Formula & Symmetry & Functional & Modulus of elasticity in shear [GPa] \\
\hline
Hf$_3$TeSe$_5$ & P31m & ML-r2SCAN+rVV10 & 22.9 \\